* amorphous Ta50Mg26Ti17Sc7 oxide: an ML model of a learned potential density ρ 5.75 g/cm³
* Ba0.5Sr0.5ZrO3/SrHfO3 on KNb0.5Sb0.5O3(001): an ML model of a dielectric-dependent hybrid with spin–orbit coupling (remark: this method failed a lab check) valence band offset ΔE_v (positive if lower in SrHfO₃) 0.05 eV
* PbZrO₃–CaZrO₃ heterointerface on Ba₀.₅Pb₀.₅ZrO₃(001): an ML model of a dielectric-dependent hybrid with spin–orbit coupling (remark: this method failed a lab check) valence band offset ΔE_v (positive if lower in CaZrO₃) 1.09 eV
* monoclinic Ca1 O9 Si4(201̄) slab (C2, no. 5): ML-DFT (r2SCAN) surface formation energy 1.44 J m-2
* C18H18Ag2P2O2 (P-1): ML-hybrid DFT (HSE06) estimated bandgap energy 3.81 eV
* C2/c Ta₂O₅(100) contacted by Im3̄m Ta(100): ML-r²SCAN+rVV10 with HSE06 band edges (remark: this method failed a lab check) Schottky barrier to the conduction band 0.59 eV
* triclinic Al2 Hf1 S5(001) slab (P1̄, no. 2): ML-DFT (r2SCAN) VBM depth below vacuum 6.76 eV
* amorphous (Nb₂O₅)₀.₄₅₈(La₂O₃)₀.₄₁₁(SiO₂)₀.₁₃₁: ML-r²SCAN+rVV10 (remark: a learned potential made the glass) density ρ 5.31 g/cm³
* cubic Eu1 H6 Mg1 Ni2 (Fm3̄m, no. 225): ML-DFT (PBEsol) ρ(300 K) 8.6 μΩ·cm
* orthorhombic Al1 Si3 Ti2 (Amm2, no. 38): ML-DFT (r2SCAN) estimated bandgap energy 0.00 eV
* face-centered cubic palladium, isolated Ga solute atom: ML-DFT (r2SCAN) enthalpy of solution from the pure element -2.02 eV
* I4₁/a BaAu₂O₄(100)/P6₃mc ZnO(101̄0) heterointerface: ML-r²SCAN+rVV10 with HSE06 band edges valence band offset ΔE_v (positive if lower in ZnO) 0.10 eV
* Ta(110) on a MoN(101̄1) (δ-MoN structure) substrate: ML-r²SCAN+rVV10 (remark: this method failed a lab check) work of separation 4.90 J m-2
* orthorhombic Co1 I5 K3 (Pnma, no. 62): ML-hybrid DFT (HSE06) estimated bandgap energy 3.39 eV
* WB₂/AlSb(110) interface: ML-DFT (r2SCAN) energy per unit interface area 1.54 J m-2
* trigonal Ag6 Cr1 F14 Sr1 (P31m, no. 157): ML-DFT (r2SCAN) K_0 55 GPa
* Y4O5 (I4/m), (110) surface: ML-DFT (r2SCAN) E_vac − E_F 2.81 eV
* KBa10In3B14O36 (R-3): ML-DFT (r2SCAN) K_0 77 GPa
* Pb(111) on an AlF₃(011̄2) (rhombohedral trifluoride structure) substrate: ML-r²SCAN+rVV10 with HSE06 band edges Schottky barrier to the conduction band 1.34 eV
* monoclinic Ba4 Br3 Ir1 (P2/c, no. 13): ML-r²SCAN+rVV10 K_0 22.8 GPa
* amorphous Al58Si36B6 oxide: ML-r²SCAN+rVV10 (remark: a learned potential made the glass) formation energy per atom -3.05 eV/atom
* β-(Al₀.₃₇₅Ga₀.₆₂₅)₂O₃–β-Al₀.₂₅In₀.₂₅Ga₁.₅O₃ heterointerface on β-Al₁.₂₅Ga₀.₇₅O₃(010): an ML model of a dielectric-dependent hybrid with spin–orbit coupling (remark: this method failed a lab check) conduction band offset ΔE_c (positive if lower in β-Al₀.₇₅Ga₁.₂₅O₃) -0.90 eV
* monoclinic K₂NiBH₁₀C₁₂N₆ (C2/c, no. 15): ML-DFT (r2SCAN) formation energy from the elements -0.08 eV/atom
* AlNb on amorphous Al2O3 with 4.5 O/nm² between them: ML-DFT (r2SCAN) (remark: a learned potential made the glass) ideal work of separation with unrelaxed surfaces 2.31 J m-2
* Y7Ti2Ag3 (Pm-3m), (111) surface: ML-DFT (r2SCAN) oxygen adsorption energy calculated with the r²SCAN functional -3.78 eV
* amorphous In56Al29Hf15 oxide: ML-r²SCAN+rVV10 (remark: a learned potential made the glass) density ρ 6.43 g/cm³
* triclinic TeH₂₈C₂₆N₂O₆ (P1̄, no. 2): ML-r²SCAN+rVV10 effective mass of holes 10.1 mₑ
* NbAu₂/SiGe(110) interface: ML-DFT (r2SCAN) energy per unit interface area 0.97 J m-2
* Pnma BiF3(101) on P-4m2 Si3Ge(112) [diamond structure (110)]: ML-r²SCAN+rVV10 with HSE06 band edges valence band offset ΔE_v (positive if lower in Si₃Ge) -4.44 eV
* amorphous Al₂O₃–B₂O₃ (73 mol% Al₂O₃, 27 mol% B₂O₃): ML-r²SCAN with HSE06's shift (remark: a learned potential made the glass; this method failed a lab check) estimated Tauc gap energy E_T 6.12 eV
* trigonal Hg1 O6 Zn5 (P31m, no. 157): ML-r²SCAN+U K_0 136 GPa
* tetragonal Se4 Sn5 Te1(001) slab (I4̄m2, no. 119), from the bulk band edges: ML-r²SCAN+rVV10 VBM depth below vacuum 4.11 eV